Estimates for ideal, clean interfaces

ML-predicted r2SCAN+rVV10 predicts that the Fm-3m Ir(110)/P63mc CuI(10-10) interface (remark: this method failed a lab check: work of separation) has an ideal work of separation (W_sep) of 2.26 J/m2.
ML-predicted r2SCAN+rVV10 predicts that the Fm-3m Ni(111)/P63/mmc ZrNi3(10-11) interface has an ideal work of separation (W_sep) of 4.12 J/m2.
ML-predicted r2SCAN+rVV10 gives the I4/m Ta4N5(100)/P4/mmm Ba2Nb5O9(001) interface an ideal work of separation (W_sep) of 1.88 J/m2.
ML-predicted r2SCAN+rVV10 gives the P6/mmm HfB2(10-11)/Pnma BaI2(101) interface (remark: this method failed a lab check: work of separation) an ideal work of separation (W_sep) of 0.65 J/m2.
ML-predicted r2SCAN+rVV10 gives Cmcm ZrGe2(001) on Cmcm La3TaO7(100) (remark: this method failed a lab check: work of separation) an ideal work of separation (W_sep) of 1.63 J/m2.
ML-predicted r2SCAN+rVV10 gives the Fm-3m Cu(111)/R-3c GaBO3(10-11) interface (remark: this method failed a lab check: work of separation) an ideal work of separation (W_sep) of 0.97 J/m2.
ML-predicted r2SCAN+rVV10 predicts that the Pbam Ru5Si3(010)/P4/nmm LaSF(101) interface (remark: this method failed a lab check: work of separation) has an ideal work of separation (W_sep) of 1.56 J/m2.
ML-predicted r2SCAN+rVV10 gives Cmc21 Sr2Nb2O7(010) on Fd-3m Co3O4(110) an ideal work of separation (W_sep) of 1.24 J/m2.